Machine-learning estimates, not calculations

Q: What does surrogate r2SCAN+rVV10 give for P-6m2 LiPd(0001) on P42/mnm TaO2(100)?
A: The work of separation is 1.6 J m⁻².